Crystal	Symmetry	Case	Functional	Surface energy per unit area [J m-2]
(112̄4) hexagonal intermetallic GdZnAu surface	P6₃/mmc, hexagonal	-	ML-DFT (r2SCAN)	1.09
CaGeCu2SnTe4	F222	(011) surface	ML-r2SCAN+rVV10	0.42
(001) monoclinic zirconium zinc nickel antimonide Zr₂ZnNi₅Sb₅ surface	C2/m, monoclinic	-	ML-DFT (r2SCAN)	0.72
(102) tetragonal zinc magnesium telluride ZnMg₃Te₄ surface	I4̄2m, tetragonal	-	ML-r2SCAN+rVV10	0.46
(103) tetragonal ScAsO₄ surface	I4₁/a, tetragonal	-	ML-DFT (r2SCAN)	1.08
(0001) trigonal BiCrSeO₆ surface	P3̄1c, trigonal	-	ML-DFT (r2SCAN)	0.75
(202̄5) rhombohedral barium scandium tantalum sulfide Ba₂ScTaS₆ surface	R3̄m, rhombohedral	-	ML-DFT (r2SCAN)	0.46
(311) cubic barium manganese oxide Ba₂Mn₂O₇ surface	Fd3̄m, cubic	-	ML-DFT (r2SCAN)	0.35
(100) cubic Hg surface	Fm3̄m, cubic	-	ML-r2SCAN+rVV10	0.43
(011̄5) rhombohedral potassium strontium bismuth telluride KSr₇Bi₃Te₃ surface	R3, rhombohedral	-	ML-r2SCAN+rVV10	0.63
(101) orthorhombic Zn₈In₈Ga₇BO₃₂ surface	Fmm2, orthorhombic	-	ML-DFT (r2SCAN)	1.11
(021) orthorhombic zinc oxide Zn₃O₂ surface	Cmc2₁, orthorhombic	-	ML-DFT (r2SCAN)	0.73